Co on an InAs (001) substrate / ML-r²SCAN / interface energy: 1.71 J/m2
Mn2Ir (R3m, #160), Ir vacancy (V_Ir) diffusion, path: the easiest / ML-r2SCAN+rVV10 on a learned potential's paths / diffusion barrier: 2.29 eV